| crystal | space group | theory | result |
|---|---|---|---|
| Pd6ZnAl5 | Immm, No. 71 | ML-r²SCAN | interband imaginary permittivity ε″ at 5 eV 5.71 |
| LiAgBr2 | P-4m2, No. 115 | ML-r²SCAN+rVV10 | estimated minimum direct band gap with spin-orbit coupling 2.68 eV |